These calculated values have been blurred a little, so none is exact

approximate HSE06 predicts that the O_i-O_i complex in InGaZnO4 (space group P2/m) (an ordered alloy) has a binding energy (positive if they attract) (O_i(+1) + O_i(+1) → O_i–O_i(+2)) of -0.46 eV. approximate HSE06 gives Li on Mg's site next to Sc on Mg's site in rock-salt MgO a binding energy (positive if they attract) (Li_Mg(0) + Sc_Mg(+1) → Li_Mg–Sc_Mg(+1)) of -0.33 eV. approximate HSE06 predicts that the Ga_Cd-Ga_Cd complex in cubic CdTe has a ε(+2/0) measured down from the conduction band edge of 0.12 eV. approximate HSE06 predicts that the Mo_W-H_i complex in tungstenite (WS2) (space group P63/mmc) has a transition level for +1/0 relative to the VBM of 0.64 eV. approximate HSE06 gives Ta replacing a Hf atom beside a Sr atom occupying a Hf site in baddeleyite-type HfO2 (remark: the host may rearrange around Sr_Hf–Ta_Hf(+1)) a transition level above valence band (+1/0) of 0.81 eV. approximate HSE06 gives a complex of a La atom occupying a Hf site and substitutional Sc on the Hf sublattice in HfZrO4 (space group Pc) (an ordered alloy) (remark: the host may rearrange around La_Hf–Sc_Hf(0)) a E(0/-2) − E_VBM of 1.31 eV. approximate HSE06 predicts that the first-neighbour pair formed by Zn substituting for Si and the Si vacancy in silicon has a depth of the 0/-1 level below the CBM of 0.4 eV. approximate HSE06 gives an empty O lattice site and La on the Zr sublattice side by side in monoclinic ZrO2 a location of ε(+1/0) above the valence band edge of 4.11 eV. approximate HSE06 predicts that the nearest-neighbour pair of Ti substituting for Hf and a single Si atom replacing Hf in hafnon (HfSiO4) has a position of the -1/-2 level above the VBM of 5.35 eV. approximate HSE06 predicts that F at an O site next to a Mg_Al substitution in θ-Al2O3 (space group C2/m) has a E_B (neutral) of 6.77 eV. approximate HSE06 predicts that the Nb_Sn-Zn_Sn complex in rutile SnO2 (space group P42/mnm) has a binding energy with pair and constituents neutral of 2.89 eV. approximate HSE06 predicts that the N_O-N_O complex in cuprite (Cu2O) has a pair binding energy at total charge +1 of 0.35 eV. approximate HSE06 predicts that a vacancy on the Si sublattice next to the O monovacancy in zircon-type ZrSiO4 (remark: v_O–v_Si can rearrange into a lower defect) has a ε(-2/-3) referenced to the valence band edge of 5.1 eV. approximate HSE06 gives the nearest-neighbour pair of the V_C defect and a single Sc atom replacing Si in 4H-SiC a binding energy when E_F lies at the valence band's top of 1.66 eV. approximate HSE06 gives the interstitial Cl atom in the +1 charge state in ZnS (zinc-blende) a kinetic barrier to long-range diffusion (in all three dimensions) of 0.73 eV. approximate r2SCAN predicts that vacancy-mediated selenium diffusion in C (space group Fd-3m) (diamond-cubic, on C's site, paired with a vacancy of C, charge 0) (remark: r2SCAN's barrier changed by +0.40 eV from the smaller supercell to the larger, so it may not be converged in the cell's size; The program warned of excitonic_instability at the lowest form or on the highest hop, so an electronic state may not be the lowest; At the highest saddle the closed shell isn't the lowest electronic state) has a migration barrier (in all three dimensions) of 8.47 eV. approximate HSE06 predicts that one Ti atom in place of a host Ga atom immediately neighbouring an empty Ga lattice site in monoclinic Ga2O3 (remark: v_Ga can rearrange into a lower defect) has a binding energy of the neutral pair of 3.16 eV. approximate HSE06 gives the Si_Sb-V_Sb complex in zinc-blende GaSb (remark: Si_Sb–v_Sb(-2) can rearrange into a lower defect; the host may rearrange around Si_Sb–v_Sb(-2); Si_Sb–v_Sb can rearrange into a lower defect; v_Sb(-1) can rearrange into a lower defect; v_Sb can rearrange into a lower defect) a binding energy (positive if they attract) (Si_Sb(-1) + v_Sb(-1) → Si_Sb–v_Sb(-2)) of 0.15 eV. approximate HSE06 gives the first-neighbour pair formed by the Cl_Se substitutional defect and Cl occupying one Se site in 2H-WSe2 (space group P63/mmc) (remark: Cl_Se–Cl_Se(+2) has its parts in two layers) a binding energy with the Fermi level at mid-gap of -0.43 eV. approximate HSE06 gives a single H interstitial paired with Mg on the Al sublattice at nearest-neighbour distance in rhombohedral LaAlO3 a binding energy (positive if they attract) (Mg_Al(-1) + H_i(+1) → Mg_Al–H_i(0)) of 0.54 eV. approximate r2SCAN predicts that diffusing Mg interstitials in the +2 charge state in fluorite CaF2 has a migration energy (in all three dimensions) of 1.88 eV. approximate HSE06 predicts that Mg on Sc's site next to a vacancy of O in bixbyite Sc2O3 has a reaction energy gain for Mg_Sc(-1) + v_O(+2) → Mg_Sc–v_O(+1) of 1.19 eV. approximate HSE06 gives one O atom in place of a host N atom in the first coordination shell of a vacancy left by a missing Al atom in w-AlN a ε(+1/0) above the valence band maximum of 1.13 eV. approximate HSE06 gives a S vacancy beside O replacing a S atom in molybdenite (MoS2) (space group P63/mmc) a neutral-state association energy of 0.85 eV.